At the ML-r2SCAN+rVV10 level, a two-layer YSe₃ slab (remark: this method failed a lab check) shows a work of adhesion of 0.372 J m-2.

According to ML-r2SCAN+rVV10, K3Tl3SrI8 (Amm2) has an average electron effective mass of 0.52 m_0.

At the ML-r2SCAN+U level, La₂MnNbO₆ (P2₁/c) (remark: without LO-TO splitting) shows a top zone-centre optical mode of 666 cm^-1.

According to ML-DFT (r2SCAN), AgCoAsO₄ (P6₃) has an effective hole mass of 8.8 m_0.

At the ML-r2SCAN+rVV10 level, the (021) surface of Hg5P2I4 (Cm) shows a surface energy of 0.28 J m-2.

At the ML-r2SCAN+rVV10 level, Fm-3m Ir(100) on P63mc ZnO(10-10) (remark: this method failed a lab check) shows an interfacial work of separation of 2.23 J m-2.

According to ML-hybrid DFT (HSE06), Rb₂LiTiBrCl₉ (P1̄) has an estimated electronic band gap of 1.94 eV.

According to ML-hybrid DFT (HSE06), NiCoP₂Te₆ (C2) has an estimated electronic band gap of 0.59 eV.

At the ML-r2SCAN+rVV10 level, InF₃(011̄2) on a hexagonal CdSe(112̄0) substrate (remark: this method failed a lab check) shows an interfacial work of separation of 0.64 J m-2.

At the ML model of a dielectric-dependent hybrid + spin-orbit coupling level, YInO3/PbTiO3 on AgSbO3(001) (remark: this method failed a lab check) shows a CBO (PbTiO₃ relative to YInO₃) of -1.58 eV.

At the ML-hybrid DFT (HSE06) level, ScTaF₈ (P2₁) shows an electronic part of the relative permittivity (ε_el) of 2.25.

At the ML-DFT (r2SCAN) level, Mn as a dilute alloying solute in zirconium (Zr) (P6/mmm) shows an enthalpy of solution from the pure element of 0.37 eV.

At the ML-r2SCAN+rVV10 level, C₁₈H₁₂Br₂F₄N₂(001) surface (P1̄) shows a surface energy of 0.10 J m-2.

At the ML-DFT (r2SCAN) level, Sc₃GaC₆N₁₂ (P2₁) shows an average electron effective mass of 2.67 m_0.

According to ML-r2SCAN+rVV10 with HSE06 band edges, Fd-3m LaRh2(100) on P-4m2 AlGaAs2(100) [zincblende (110)] (remark: this method failed a lab check) has an n-SBH of 1.04 eV.

According to ML-r2SCAN+rVV10 with HSE06 band edges, CdP₂(100) deposited on BaZrO₃(110) has a VBO (CdP₂ relative to BaZrO₃) of 2.54 eV.

According to ML-DFT (r2SCAN), ScGa3N4 (P3221) has an isotope-pure κ_ph at room temperature, averaged over directions (BTE, r2SCAN) of 47 W/m-K.

According to ML-r2SCAN+rVV10, Sc₂Os₆B (Fm3̄m) has a modulus of rigidity of 126 GPa.

At the ML-DFT (r2SCAN) level, Si₃GeIr₄Se₃S(101) surface (P2₁/c) shows a surface energy of 1.26 J m-2.

At the ML-DFT (r2SCAN) level, Sr₂PaP₃ (C2/m) shows a bulk elastic modulus of 66 GPa.

At the ML-DFT (r2SCAN) level, RbEu(MoO₄)₂ (P2₁) (for T = 300 K) shows an isotopically pure lattice thermal conductivity of 1.08 W/m-K.

According to ML-r2SCAN+rVV10 with HSE06 band edges, RbLuO₂(0001) deposited on SnF₃(100) has a VBO (RbLuO₂ relative to SnF₃) of 2.90 eV.

At the ML-hybrid DFT (HSE06) level, ZnDy2S4 (Fd-3m) shows an electronic part of the relative permittivity (ε_el) of 5.49.

At the ML-r2SCAN+rVV10 with HSE06 band edges level, the Pb(110)/1L-PtTe₂ junction (remark: this method failed a lab check) shows an n-SBH of 0.63 eV.

At the ML model of a dielectric-dependent hybrid + spin-orbit coupling level, BaZrO₃/SrSnO₃ on a (001) BiScO₃ substrate (remark: this method failed a lab check) shows a VBO (BaZrO₃ relative to SrSnO₃) of 0.26 eV.

According to ML-r2SCAN+rVV10, an Ir(001)/VB(101) stack (remark: this method failed a lab check) has an interfacial work of separation of 5.50 J m-2.

At the ML-DFT (r2SCAN) level, La₃Bi₅O₁₂ (I2₁2₁2₁) (remark: without LO-TO splitting) shows a top zone-centre optical mode of 591 cm^-1.

At the ML-hybrid DFT (HSE06) level, amorphous Si62Sr38 oxynitride with 28% N (remark: a learned potential made the glass) shows an estimated band gap E_g including band-tail states of 4.18 eV.

At the ML-DFT (r2SCAN) level, melt-quenched amorphous silicon-nitrogen-oxygen-hydrogen (47 at.% Si, 24 at.% N, 8 at.% O and 21 at.% H, mass density 2.135 g cm⁻³) (remark: a learned potential made the glass) shows a low-frequency dielectric constant of 7.9.

At the ML-DFT (r2SCAN) level, LaY₂W₂N₇(110) surface (Cmc2₁) shows a surface energy of 1.24 J m-2.

At the ML-r2SCAN+rVV10 with HSE06 band edges level, an IrO₂(100)/CdBr₂(0001) [4H polytype] Schottky contact (remark: this method failed a lab check) shows an n-SBH of 1.63 eV.

At the ML-DFT (r2SCAN) level, La₇SnTa₇MoO₃₂ (P1) shows an effective hole mass of 9.6 m_0.